Calculated results with some random noise added

- diamond cubic silicon, defect pair of a substitutional Ga impurity and Cu in an interstitial position: approximate HSE06 binding energy (positive if they attract) (Ga_Si(-1) + Cu_i(+1) → Ga_Si–Cu_i(0)) 0.2 eV
- θ-alumina in C2/m, defect pair of the Al vacancy and the O vacancy: approximate HSE06 (remark: v_Al(-3) may not be converged) binding energy (positive if they attract) (v_Al(-3) + v_O(+2) → v_Al–v_O(-1)) 4.69 eV
- monoclinic HZO in Pc, defect pair of substitutional C on the O site and substitutional La on the Zr site, chemically ordered alloy: approximate HSE06 transition level above valence band (-1/-3) 3.98 eV
- YOF in R-3m, Ti migration by the interstitial mechanism, rhombohedral, charge +4: approximate HSE06 (remark: r2SCAN's barrier changed by +0.55 eV from the smaller supercell to the larger, so it may not be converged in the cell's size; In r2SCAN a form with the displaced host atom further from the guest, or the host further rearranged, lies up to 0.8 eV below the lowest compact form; In r2SCAN the search met a form with two or more host atoms on other elements' sites, 3.5 eV under the path's top; The r2SCAN search in 96 sites also met a path whose top is at only about 2.0 eV) migration barrier (within the (0 0 1) plane) 1.91 eV
- wurtzite zinc oxide in P6_3mc, defect pair of substitutional Ga on the Zn site and the Zn vacancy: approximate HSE06 binding energy (positive if they attract) (Ga_Zn(+1) + v_Zn(-2) → Ga_Zn–v_Zn(-1)) 0.94 eV
- In2O3 in Ia-3, S migration by the interstitial mechanism, bixbyite, charge +2: approximate r²SCAN migration barrier (in all three dimensions) 2.21 eV
- alpha-quartz silica in P3_221, defect pair of substitutional C on the O site and substitutional S on the O site: approximate HSE06 binding energy (positive if they attract) (between neutral defects) 0.37 eV
- hexagonal La2O3 in P-3m1, vacancy of O next to a vacancy of O: approximate HSE06 binding energy (positive if they attract) (v_O(+1) + v_O(+2) → v_O–v_O(+3)) -0.35 eV
- ZB indium phosphide, defect pair of substitutional O on the P site and substitutional Si on the In site: approximate HSE06 binding energy (positive if they attract) (O_P(0) + Si_In(+1) + e⁻ → O_P–Si_In(0)) 1.35 eV
- cubic Y2O3 in Ia-3, Si on Y's site next to a vacancy of O: approximate HSE06 transition level above valence band (-1/-3) 4.78 eV
- 2H-tungsten diselenide, defect pair of substitutional Nb on the W site and substitutional O on the Se site: approximate HSE06 binding energy (positive if they attract) (between neutral defects) 0.53 eV
- α-quartz germanium dioxide in P3_121, defect pair of substitutional P on the Ge site and substitutional Y on the Ge site: approximate HSE06 (remark: Y_Ge can rearrange into a lower defect) binding energy (positive if they attract) (P_Ge(+1) + Y_Ge(0) → P_Ge–Y_Ge(+1)) 0.79 eV